formula & space group & system & method & remark & result \\
\hline
LaNbMg & P-62m & (11-21) surface & ML-r2SCAN meta-GGA & - & CO adsorption energy (r2SCAN) -2.9 eV \\
film of crystalline Zr$_3$TaC$_4$ on amorphous ZrO$_2$, with 4.5 O/nm² at the interface & - & - & ML-r2SCAN meta-GGA & a learned potential made the glass; this method failed a lab check & effective work function (EWF) 3.5 eV \\
Ge1 S2 Ta1 & P6$_3$/mmc, No. 194 & Ta–Ge exchange defect, charge: 0 & ML-r2SCAN meta-GGA & - & swap energy ΔE$_{swap}$ for two nearby atoms 5.2 eV \\
As1 O5 P1 S1 Sn1 & P$\bar{1}$, No. 2 & - & ML-r²SCAN+rVV10 & - & bulk modulus B 20 GPa \\
Na$_2$Mg(SeO$_4$)$_2$·6H$_2$O & P2$_1$/c, No. 14 & - & ML-r2SCAN meta-GGA & - & effective mass of electrons 0.6 m0 \\
Bi1 O3 P1 & P2/c, No. 13 & (101) surface plane & ML-r2SCAN meta-GGA & - & ionization energy 5.6 eV \\
Ac2PtBiSb & P-6m2 & (10-10) surface & ML-r2SCAN meta-GGA & - & surface energy 0.8 J m⁻² \\
I1 In1 O1 Zn1 & P3m1, No. 156 & - & ML-r²SCAN+rVV10 & - & estimated band gap 0.7 eV \\
amorphous arsenic-antimony-selenium (26 at.% As, 18 at.% Sb and 56 at.% Se) & - & - & ML-r2SCAN meta-GGA & a learned potential made the glass & static dielectric constant ε$_0$ 17 \\
O48 Pb5 S12 Te5 Tl2 & P2/m, No. 10 & (110) surface plane & ML-r2SCAN meta-GGA & - & surface energy 0.3 J m⁻² \\
Ba2Rh3PtAs4 & P-4m2 & - & ML-r2SCAN meta-GGA & - & Drude plasma energy ħΩ_p 3.8 eV \\
N3 Nb2 Ti2 & C2/m, No. 12 & - & ML-r2SCAN meta-GGA & - & Drude plasma energy ħΩ_p 4.0 eV \\